Learned estimates of DFT results for real and hypothetical materials (not simulated directly)

We ran ML-r2SCAN on amorphous SiO2/HfO2 with an oxide layer of 50% B and 50% Ti (remark: a learned potential made the glass; this method failed a lab check; the HfO2 is largely crystalline) and found that its threshold shift is -0.112 V.
We ran ML-r2SCAN on SiO₂/HfO₂ (amorphous, oxide dipole layer with Sc/Sr = 75/25) (remark: a learned potential made the glass; this method failed a lab check; the HfO2 is largely crystalline) and found that its threshold shift is -0.453 V.
We ran ML-r2SCAN on amorphous SiO2/HfO2 with an oxide layer of 50% Ce and 50% Te (remark: a learned potential made the glass; this method failed a lab check; the HfO2 is largely crystalline) and found that its threshold shift is -0.630 V.
When SiO₂/HfO₂ (amorphous, oxide dipole layer with Ra/P = 75/25) is calculated with ML-r2SCAN (remark: a learned potential made the glass; this method failed a lab check; the HfO2 is largely crystalline), the threshold shift is -1.097 V.
When SiO₂/HfO₂ (amorphous, oxide dipole layer with Sc/Ge = 50/50) is calculated with ML-r2SCAN (remark: a learned potential made the glass; this method failed a lab check; the HfO2 is largely crystalline), the threshold shift is -0.084 V.
We ran ML-r2SCAN on SiO₂/HfO₂ (amorphous, oxide dipole layer with Ag/Be = 75/25) (remark: a learned potential made the glass; this method failed a lab check; the HfO2 is largely crystalline) and found that its threshold shift is -0.816 V.
When SiO₂/HfO₂ (amorphous, oxide dipole layer with Bi/Nb = 75/25) is calculated with ML-r2SCAN (remark: a learned potential made the glass; this method failed a lab check; the HfO2 is largely crystalline), the threshold shift is -0.576 V.
We ran ML-r2SCAN on SiO₂/HfO₂ (amorphous, oxide dipole layer with Ge/Mo = 50/50) (remark: a learned potential made the glass; this method failed a lab check; the HfO2 is largely crystalline) and found that its threshold shift is -0.189 V.